Estimates for ideal, clean interfaces

tetragonal CuInS2(101) covered by B1 HoS(100) / ML-predicted r2SCAN+rVV10 (remark: this method failed a lab check: work of separation) / work per unit area to separate the interface into two free surfaces: 1.2 J/m2
Fm-3m Co2MnAl(100) on I4/mmm Ca2ZnN2(001) / ML-predicted r2SCAN+rVV10 (remark: this method failed a lab check: work of separation) / work per unit area to separate the interface into two free surfaces: 2 J/m2